| compound | method | remark | p-type Schottky barrier [eV] |
|---|---|---|---|
| Au(100) [Fm-3m]/CoAl2O4(110) [Fd-3m] Schottky contact | ML-r2SCAN+rVV10 with HSE06 band edges | this method failed a lab check | 2.2 |
| ZrRh3(110) [Pm-3m]/SiS2(100) [Ibam] Schottky contact, fit 3 | ML-r2SCAN+rVV10 with HSE06 band edges | this method failed a lab check | 2.2 |
| ScNi2(100) [Fd-3m]/BaMgF4(010) [Cmc2_1] Schottky contact | ML-r2SCAN+rVV10 with HSE06 band edges | this method failed a lab check | 7.7 |
| P-6m2 ZrTe(11-20) on Fm-3m BaO(100) | ML-r2SCAN+rVV10 with HSE06 band edges | this method failed a lab check | 3.0 |
| ScGe2(021) [Cmcm]/SiGe(110) [F-43m] Schottky contact | ML-r2SCAN+rVV10 with HSE06 band edges | this method failed a lab check | 0.3 |
| P63/mmc V2AlC(0001) on I4/mmm OsAl2(001) | ML-r2SCAN+rVV10 with HSE06 band edges | this method failed a lab check | 0.6 |
| Nb21S8(110) [I4/m]/PbTiO3(100) [P4mm] Schottky contact | ML-r2SCAN+rVV10 with HSE06 band edges | this method failed a lab check | 2.5 |
| I4/mcm CoSn2(100) on F-43m LiZnP(110) | ML-r2SCAN+rVV10 with HSE06 band edges | this method failed a lab check | 0.8 |
| R-3m Bi(0001) on I-4 Cu2ZnGeTe4(001) | ML-r2SCAN+rVV10 with HSE06 band edges | this method failed a lab check | 0.2 |
| CoSi(110) [P2_13]/CaMg2N2(10-11) [P-3m1] Schottky contact | ML-r2SCAN+rVV10 with HSE06 band edges | this method failed a lab check | 1.4 |
| LiZn(111) [Fd-3m]/Ga4GeO8(201) [C2/m] Schottky contact | ML-r2SCAN+rVV10 with HSE06 band edges | this method failed a lab check | 4.1 |
| I41md TaP(103) on Fm-3m Cs2SnCl6(111) | ML-r2SCAN+rVV10 with HSE06 band edges | this method failed a lab check | 3.3 |
| Fm-3m Ag(111) on Fd-3m ZnCr2O4(111), fit 3 | ML-r2SCAN+rVV10 with HSE06 band edges | this method failed a lab check | 2.1 |
| Ru(0001) [P6_3/mmc]/Dy2O3(110) [Ia-3] Schottky contact | ML-r2SCAN+rVV10 with HSE06 band edges | this method failed a lab check; 4f levels left out | 3.4 |
| ScSb(100) [Fm-3m]/CuInO2(01-12) [R-3m] Schottky contact | ML-r2SCAN+rVV10 with HSE06 band edges | this method failed a lab check | 1.6 |
| I4/mcm CoSn2(101) on F-43m CdTe(100) | ML-r2SCAN+rVV10 with HSE06 band edges | this method failed a lab check | 0.8 |
| Au(111) [Fm-3m]/SrZn2P2(0001) [P-3m1] Schottky contact | ML-r2SCAN+rVV10 with HSE06 band edges | this method failed a lab check | 0.6 |
| MoSi2(001) [I4/mmm]/Ga2AsP(100) [P-4m2] [zincblende (110)] Schottky contact | ML-r2SCAN+rVV10 with HSE06 band edges | this method failed a lab check | 0.7 |
| Ta2C(10-10) [P-3m1]/Sb2S3(100) [Pnma] Schottky contact | ML-r2SCAN+rVV10 with HSE06 band edges | this method failed a lab check | 1.0 |
| W(111) [Im-3m]/BP(110) [F-43m] Schottky contact | ML-r2SCAN+rVV10 with HSE06 band edges | this method failed a lab check | 0.9 |
| MnSb(10-10) [P6_3/mmc]/Lu2Si2O7(110) [C2/m] Schottky contact | ML-r2SCAN+rVV10 with HSE06 band edges | this method failed a lab check | 4.1 |
| BaPd(010) [Cmcm]/BaSe(100) [Fm-3m] Schottky contact | ML-r2SCAN+rVV10 with HSE06 band edges | this method failed a lab check | 2.5 |
| Fm-3m TiN(100) on Fm-3m SrS(100) | ML-r2SCAN+rVV10 with HSE06 band edges | this method failed a lab check | 2.8 |
| Pnma TiSi(001) on C2/c GdNbO4(010) | ML-r2SCAN+rVV10 with HSE06 band edges | this method failed a lab check; 4f levels left out | 4.6 |